Learned estimates of DFT results for materials that may not exist (not first-principles results):

monoclinic C₄H₁₀ClNO₃ [P2₁] | ML-r2SCAN+rVV10 | predicted gap slope with log volume: -0.37 eV
trigonal Ba₂CaTe₃ [P3̄m1] | ML-r2SCAN+rVV10 | predicted gap slope with log volume: 2.42 eV
Sn5Si11 [Cm] | ML-r²SCAN | predicted gap slope with log volume: 1.62 eV
rhombohedral BaNi₂V₂O₈ [R3̄] | ML-r2SCAN+U | predicted gap slope with log volume: 0.70 eV
monoclinic Bi₂PdCl₈ [C2/m] | ML-r2SCAN+rVV10 | predicted gap slope with log volume: 1.18 eV
trigonal RaSbAsO₆ [P312] | ML-r²SCAN | predicted gap slope with log volume: -5.72 eV
ZnNiBi4Se8 [F-43m] | ML-r²SCAN | predicted gap slope with log volume: 0.96 eV
K2Tb6N2Te7 [C2/m] | ML-r2SCAN+rVV10 (remark: 4f levels left out) | predicted gap slope with log volume: 2.78 eV
triclinic C₁₁H₁₆Cu₃N₆OB₃ [P1̄] | ML-r2SCAN+rVV10 | predicted gap slope with log volume: 0.84 eV
rhombohedral Ba₃SrIn₄Sb₄O₄ [R3] | ML-r²SCAN | predicted gap slope with log volume: -1.15 eV
rhombohedral PbNi(BO₃)₂ [R3̄] | ML-r2SCAN+U | predicted gap slope with log volume: -2.67 eV
Sr3CdPtO6 [R-3c] | ML-r²SCAN | predicted gap slope with log volume: -4.21 eV
rhombohedral Mn₃MoO₆ [R3̄] | ML-r2SCAN+U | predicted gap slope with log volume: 2.77 eV
trigonal Ba₃GeGa₂O₈ [P3̄m1] | ML-r2SCAN+U | predicted gap slope with log volume: -7.31 eV
triclinic Cs₂Na₂Li₁₂SiGe₃O₁₆ [P1̄] | ML-r²SCAN | predicted gap slope with log volume: -4.93 eV